- Mg4 N10 Sc4 Sr2 W1 (R32, rhombohedral): ML-r2SCAN meta-GGA εs 32.1